BaAuZn (P63/mmc, no. 194) by ML-r2SCAN -> rigidity modulus 11.8 GPa
KMg3Cd2 (Cmcm, no. 63) by ML-r2SCAN -> rigidity modulus 13.5 GPa
CaScMg6 (P4/mmm) by ML-r2SCAN+D4 -> rigidity modulus 21.2 GPa
Sc3CrRh4 (R-3m, no. 166) by ML-r2SCAN -> rigidity modulus 58 GPa
Ti6IrTe2 (I4mm, no. 107) by ML-r2SCAN -> rigidity modulus 57 GPa
osmium trioxide difluoride (OsO3F2) (P21/c, no. 14) by ML-r2SCAN+rVV10 -> rigidity modulus 14.1 GPa
Ag4Ge (I4/m, no. 87) by ML-r2SCAN+rVV10 -> rigidity modulus 23.9 GPa
SrYbHf2Ti16Nb2 (C2/m, no. 12) by ML-r2SCAN -> rigidity modulus 37.0 GPa
Ba2AlZn5Co3Ag5 (Pmmm, no. 47) by ML-r2SCAN -> rigidity modulus 28.7 GPa
La2PdScIn4 (Amm2) by ML-r2SCAN -> rigidity modulus 30.6 GPa
CaAgFe (C2/m, no. 12) by ML-r2SCAN -> rigidity modulus 24.1 GPa
Mg3Rh3Zn2 (Immm, no. 71) by ML-r2SCAN -> rigidity modulus 61 GPa
Ba2La2Se5 (Cmcm) by ML-r2SCAN+rVV10 -> rigidity modulus 20.4 GPa
CuCa2InO4 (P2/m) by ML-r2SCAN+rVV10 -> rigidity modulus 48.9 GPa
Sc3CuSe (Cmcm, no. 63) by ML-r2SCAN -> rigidity modulus 41.3 GPa
PbSc2Sn2Se (Pmmn, no. 59) by ML-r2SCAN+rVV10 -> rigidity modulus 32.5 GPa